| Compound | Symmetry | Method | VB spin splitting [meV] |
|---|---|---|---|
| YSeI | Cmcm | ML-r2SCAN + spin-orbit coupling | 0.00 |